V₁₂RhSi₃ (I4₁/amd) | ML-r²SCAN | electronic density of states at the Fermi level N(EF): 0.94 per eV per atom